Task: estimate the ML-r²SCAN result for the tetragonal Nb<sub>8</sub>Zn<sub>3</sub>Ir<sub>5</sub>Au (100) surface in #123.
Answer: surface energy 2.25 J/m2